Machine-learning estimates, not calculations

According to ML-estimated r2SCAN+rVV10, the cubic YZn (100)/orthorhombic Zr$_{2}$Se (110) interface has a work of separation W$_{sep}$ of 2.72 J/m^2.

According to ML-estimated r2SCAN+rVV10, the rhombohedral LaCuO$_{2}$ (01$\bar{1}$2)/orthorhombic BaPdS$_{2}$ (110) interface has a work of separation W$_{sep}$ of 0.88 J/m^2.